Machine-learning estimates, not calculations

Task: estimate the estimated HSE06 result for C on Ge's site next to interstitial Ni in diamond-cubic Ge [Fd-3m].
Answer: binding energy (positive if they attract) (C_Ge(0) + Ni_i(0) → C_Ge–Ni_i(0)) 0.21 eV

Task: estimate the ML-estimated HSE06 result for N on Si's site next to interstitial Cu in 4H-SiC [P63mc].
Answer: binding energy (positive if they attract) (Fermi level at the conduction band's bottom) 1.6 eV

Task: estimate the ML-HSE06 result for cadmium at the aluminum position adjacent to tin at the aluminum position in sapphire (Al₂O₃).
Answer: binding energy (positive if they attract) (between neutral defects) 5.52 eV

Task: estimate the surrogate HSE06 result for a substitutional silver dopant adjacent to a substitutional chromium dopant in diamond cubic Si.
Answer: binding energy (positive if they attract) (between neutral defects) 1.42 eV

Q: What does ML-predicted HSE06 give for beryllium at the zinc position adjacent to a zinc-on-gallium antisite defect in InGaZnO₄ [#10] (an ordered alloy) (remark: shallow levels aren't counted)?
A: The transition level above valence band (+1/0) is 0.31 eV.

Task: estimate the ML-estimated HSE06 result for yttrium at the gallium position adjacent to yttrium at the gallium position in beta-Ga₂O₃.
Answer: binding energy (positive if they attract) (Y_Ga(0) + Y_Ga(0) → Y_Ga–Y_Ga(0)) -0.02 eV

Task: estimate the surrogate r²SCAN result for diffusion of gallium-site niobium via gallium vacancies in wurtzite GaN [#186] (triply negative).
Answer: migration barrier 2.49 eV

Q: What does estimated HSE06 give for fluorine at the oxygen position adjacent to molybdenum at the titanium position in rutile TiO₂?
A: The binding energy (positive if they attract) (F_O(0) + Mo_Ti(0) → F_O–Mo_Ti(0)) is -0.02 eV.

Task: estimate the ML-HSE06 result for O on P's site next to a vacancy of P in zinc-blende InP [F-43m].
Answer: binding energy (positive if they attract) (between neutral defects) 1.03 eV

Q: What does estimated HSE06 give for molybdenum at the hafnium position adjacent to copper in an interstitial position in monoclinic HfO₂?
A: The binding energy (positive if they attract) (between neutral defects) is 1.21 eV.

Q: What does ML-estimated HSE06 give for fluorine at the oxygen position adjacent to chromium in an interstitial position in ordered Hf₀.₅Zr₀.₅O₂ [#7] (an ordered alloy)?
A: The binding energy (positive if they attract) (F_O(+1) + Cr_i(+1) → F_O–Cr_i(+2)) is -0.09 eV.

Task: estimate the ML-HSE06 result for S on O's site next to Zn on In's site in bixbyite In2O3 [Ia-3] (remark: shallow levels aren't counted).
Answer: transition level below conduction band (+5/+3) 1.41 eV